Machine-learning estimates, not calculations

Compound  Symmetry  System  Functional  Remark  Transition level ε(1+/0) measured from the VBM [eV]
diamond-cubic Ge  Fd-3m  interstitial C next to interstitial Cu  surrogate HSE06  shallow levels aren't counted  0.32